A fitted model's guesses for known or invented materials (not first-principles results):

At the ML-DFT (r2SCAN) level, SrRhZn [Pnma] shows an interband ε2 (2 eV) of 18.
At the ML-DFT (r2SCAN) level, Mg4RuIrCa2 [P-6m2] shows an interband ε2 (2 eV) of 16.
According to ML-DFT (r2SCAN), Cu₃In [P6₃/mmc] has an interband ε2 (2 eV) of 3.4.
At the ML-DFT (r2SCAN) level, Ca₃Ir₆Bi₅ [Immm] shows an interband ε2 (2 eV) of 17.